Estimates, from a fitted model

For each compound: ML-estimated average volume per atom [Å³]; ML-estimated highest phonon frequency [cm⁻¹]; ML-estimated heat of formation [eV/atom]; ML-estimated bulk modulus [GPa]; ML-estimated Debye temperature [K]
Cs2GeAs2 36.5 304 -0.51 17 140
CaMnN2O5 12.69 1322 -1.32 47 340
AgBPt3 13.86 560 -0.17 210 230
Y4Pd3Co2 20.1 201 -0.62 90 250
Ca2GaN 20.6 463 -0.79 59 380
KH3Ge 16.83 1647 -0.10 11 240
Zr3Ti3O 17.73 495 -0.92 130 320
CeAs2N2O8 15.80 1283 -1.54 37 290
MnCoH14O8F4 8.72 3037 -1.34 28 400
Na4Si2PdSeS6 22.5 586 -1.07 29 250
Fe4MnP0.92N0.08B2 9.76 655 -0.37 200 560
EuBa3NiAl 38.2 219 -0.25 20 130
NaBH3C2NF4 11.01 3030 -1.56 15 290
AlRbSiO4 (space group P21/c) 15.15 1072 -3.14 52 430
KLiBr2 28.9 216 -1.94 18 190
Cs6K3InP4 37.7 280 -0.50 18 140